Machine-learning estimates, not calculations

At the surrogate r2SCAN level, La migration by the vacancy mechanism in ZnO (space group P63mc) (wurtzite, on Zn's site, paired with a vacancy of Zn, charge -1) shows an energy barrier for diffusion (excluding formation) of 1.64 eV.
At the estimated HSE06 level, C_int [0] in garnet Y3Al5O12 shows a hopping barrier for long-range diffusion of 1.57 eV.
At the ML-r2SCAN level, interstitial Br atoms in charge state +1 in ZnSe (zinc-blende) shows a kinetic barrier to long-range diffusion of 0.65 eV.
At the ML-r2SCAN level, the +1 state of vacancy-mediated N_O (V_O partner) in HfO2 (space group Pca21) (polar orthorhombic) shows a migration energy of 1.32 eV.
At the ML-predicted r2SCAN level, Nb substituting Au and migrating via a Au vacancy in Au (space group Fm-3m) (fcc) shows a rate-limiting migration barrier of 0.91 eV.
At the estimated r2SCAN level, interstitial Pd atoms, q = +2 in GaP (space group F-43m) (zinc-blende) shows a rate-limiting migration barrier of 0.85 eV.
According to ML-r2SCAN, Sb(i) in the +3 charge state in WS2 (space group P63/mmc) (bulk 2H) has a migration enthalpy of 1.51 eV.
According to surrogate r2SCAN, Cu migration by the vacancy mechanism in ZnTe (space group F-43m) (zinc-blende, on Zn's site, paired with a vacancy of Zn, charge -3) has a rate-limiting migration barrier of 1.35 eV.